Neural-network predictions for known or invented materials (not calculations):

crystal; method; remark; formation energy [eV/atom]
S31As25Ge24Ga20 glass; ML-r2SCAN+D3; a learned potential made the glass; -0.2
Si0.76Y0.17Sr0.07O1.04N0.54 glass; ML-r²SCAN; a learned potential made the glass; -2.4